AgIn₂PSe₂ [I4̄m2] by ML-DD-RSH-CAM with spin-orbit coupling => estimated VBM–CBM gap 1.10 eV
ordered BeGe₀.₅Si₀.₅N₂ [Pm] by ML-HSE06 => estimated VBM–CBM gap 4.97 eV
ordered Ga₀.₅Al₀.₅Te₀.₅S₀.₅ [P6₃mc] by ML-HSE06 => estimated VBM–CBM gap 1.45 eV
Ba₁₀Pt₂C₂I₉ [Fmm2] by ML-HSE06 => estimated VBM–CBM gap 0.00 eV
C₁₃H₁₃IN₂OS [P1̄] by ML-HSE06 => estimated VBM–CBM gap 3.49 eV
Li₂Y₂FeS₅ [P3m1] by ML-DD-r2SCANH with spin-orbit coupling => estimated VBM–CBM gap 2.23 eV
Hf₈Zr₈C₁₂F₉ [P3̄m1] by ML-HSE06 => estimated VBM–CBM gap 0.00 eV
Fr₃Ce₂YS₆ [C2/m] by ML-HSE06 => estimated VBM–CBM gap 2.77 eV
NaPuF₄ [P4/mmm] by ML-HSE06 => estimated VBM–CBM gap 3.39 eV
ordered In₀.₂₅Ga₀.₇₅P [I4̄2m] by ML-evGW0 => estimated VBM–CBM gap 2.39 eV
Sr₆Bi₂PSe [P2₁/c] by ML-HSE06 => estimated VBM–CBM gap 0.00 eV
Cs₂SbBrI₅ [I4₁/amd] by ML-HSEsol => estimated VBM–CBM gap 0.00 eV
MgSi₁₀B₂O₂₄ [P6₃] by ML-evGW0 => estimated VBM–CBM gap 9.56 eV
Li2SeO3 [P321] by ML-HSE06 => estimated VBM–CBM gap 5.82 eV
Cu₂Co(VO₄)₂ [P4/mnc] by ML-HSE06 => estimated VBM–CBM gap 2.84 eV
CaGa₆Te₁₀ [C2] by ML-DD-RSH-CAM with spin-orbit coupling => estimated VBM–CBM gap 1.74 eV
CuCsTeSe [Cc] by ML-G0W0 from HSE06 with spin-orbit coupling => estimated VBM–CBM gap 1.48 eV
MnBiPdSe₄ [P4/nmm] by ML-HSE06 => estimated VBM–CBM gap 0.00 eV
ZnLa₂S₄ [Pnma] by ML-HSE06 => estimated VBM–CBM gap 3.29 eV
La₇TlTeS₁₀ [P4̄m2] by ML-HSE06 => estimated VBM–CBM gap 0.98 eV
ScBe₂AlGa₂S₈ [P1̄] by ML-HSE06 => estimated VBM–CBM gap 2.68 eV
GeGa₄I₆ [P4/mnc] by ML-HSEsol => estimated VBM–CBM gap 1.35 eV
Ni4Ge3As2O15 [R-3m] by ML-HSE06 => estimated VBM–CBM gap 3.71 eV
Si3H17C17O3 [Cc] by ML-HSE06 => estimated VBM–CBM gap 2.97 eV